Calculated results with some random noise added

formula, case, method, remark, fixed-charge binding energy for S_O(+2) + v_O(+2) → S_O–v_O(+4) [eV]
monoclinic HfO2, S at a site normally held by O and a vacant O site on neighbouring sites, approximate HSE06, a level of S_O–v_O may be missing, 0.38